## monoclinic Ba3La2WO9 [C2, no. 5], calculated at 300 K
ML-DFT (r2SCAN) results
median MFP of heat-carrying phonons: 2.35 nm

## trigonal S3H [P-3, no. 147]
ML-DFT (r2SCAN) results
net magnetization: 0.000 μB/atom